amorphous 44.9Al2O3-27.5SiO2-27.5HfO2 (mol%); ML-r2SCAN+rVV10 (remark: a learned potential made the glass); material density 4.43 g/cm³